Neural-network predictions for known or invented materials (not first-principles results):

IrAuBe2 in Fm-3m, (210) surface by ML-r²SCAN => work function φ 4.82 eV
monolayer SnO on IrO2(110) by ML-r²SCAN+rVV10 with HSE06 band edges (remark: this method failed a lab check) => barrier height Φ_Bn 2.24 eV
non-crystalline Zr0.75Si0.25O2 by ML-r²SCAN+rVV10 (remark: a learned potential made the glass) => formation energy -3.47 eV/atom
Ba3ScGa2H2N5 in No. 4, Se on the N site by ML-DD-RSH-CAM (remark: further charges may be stable) => ε(1+/0) − E_v 2.81 eV
GeNbS2 in No. 194 by ML-PBEsol + spin-orbit coupling => bulk resistivity at room temperature 37.9 micro-ohm cm
LaMoO4Cl in P21/c by ML-r²SCAN+U => modulus of rigidity (G) 25.8 GPa
Rb2USnS4 in P2/m by ML-r²SCAN => modulus of rigidity (G) 21.2 GPa
magnesium silicon arsenide (101)/BaMg2P2(10-11) stack by ML-r²SCAN+rVV10 with HSE06 band edges => VBO (MgSiAs2 relative to BaMg2P2) 0.11 eV
NbN on Ga2AsSb(001) by ML-r²SCAN => interfacial energy 0.51 J/m2
Co3Ru on amorphous ZrO2 by ML-r²SCAN (remark: a learned potential made the glass; this method failed a lab check) => WF_eff 4.43 eV
non-crystalline Ga0.09Ge0.61Te0.13Se0.17 by an ML model of a learned potential => mass density 4.94 g/cc
La3In3Ga8Pd4 in No. 123 by ML-r²SCAN => modulus of rigidity (G) 38.2 GPa
Al4CON2 in No. 121 by ML-HSE => estimated band gap E_g 3.06 eV
K solute in Ta at 550 K by ML-r²SCAN => free energy change per solute atom on segregation from the bulk to grain boundaries -1.77 eV
amorphous SiO2/HfO2 with an oxide layer of Te, at 3.6×10¹⁴ cations/cm² by ML-r²SCAN (remark: a learned potential made the glass; this method failed a lab check; the HfO2 is largely crystalline) => threshold-voltage change (ΔV_TH) -0.913 V
Sc3Ge5 in No. 43, Ge vacancy (V_Ge) diffusion, path: the easiest by ML-r²SCAN on a learned potential's paths => diffusion barrier 0.40 eV
Hg2YPO4 in No. 55, (110) face by ML-r²SCAN => VBM depth below vacuum 5.67 eV
zinc orthostannate (010) [spinel (110)]/lead selenide (100) interface by ML-r²SCAN+rVV10 (remark: this method failed a lab check) => work of separation W_sep 1.18 J/m2
Na solute in Ag at 700 K by ML-r²SCAN => free energy change per solute atom on segregation from the bulk to grain boundaries -0.24 eV
Al3Sc(111) on LaOBr(001) (matlockite structure) by ML-r²SCAN+rVV10 with HSE06 band edges => barrier height Φ_Bn 1.47 eV
amorphous Ca73Mg27 oxynitride with 55% N by ML-r²SCAN (remark: a learned potential made the glass) => static dielectric constant ε_0 14.8
K3In2As3 in No. 64, (010) face by ML-r²SCAN+rVV10 => VBM depth below vacuum 2.56 eV
SAl5Ge4 in No. 6 by ML-r²SCAN => enthalpy of formation -0.17 eV/atom
Ge8O15 in Imm2 by ML-HSE => estimated band gap E_g 3.97 eV